ML-r²SCAN+rVV10 predicts that tetragonal Y3GaSi2Pt2S12 in P-4 has an incompressibility of 68 GPa.